Within ML-r2SCAN meta-GGA, amorphous SiO2/HfO2 with an oxide layer of 75% Ge and 25% V (remark: a learned potential made the glass; this method failed a lab check; the HfO2 is largely crystalline) is found to have a threshold voltage shift ΔVth of -0.13 V.
Within ML-r2SCAN meta-GGA, an amorphous SiO2/HfO2 gate stack with 75% Ac–25% Lu oxide dipole layer (remark: a learned potential made the glass; this method failed a lab check; the HfO2 is largely crystalline) is found to have a threshold voltage shift ΔVth of -0.51 V.
an amorphous SiO2–HfO2 dielectric stack whose Lu–C–O interlayer contains 3.6×10¹⁴ cations per square centimetre (50% Lu and 50% C) was studied in ML-r2SCAN meta-GGA (remark: a learned potential made the glass; this method failed a lab check; the HfO2 is largely crystalline), where its threshold voltage shift ΔVth equals -0.31 V.
an amorphous SiO2/HfO2 gate stack with 50% Ce–50% Nd oxide dipole layer was studied in ML-r2SCAN meta-GGA (remark: a learned potential made the glass; this method failed a lab check; the HfO2 is largely crystalline), where its threshold voltage shift ΔVth equals -0.51 V.